Formula  Space group  Method  LSPR quality factor −ε′/ε″ (λ = 633 nm)
Ni3Ag  R-3m  ML-r²SCAN  0.8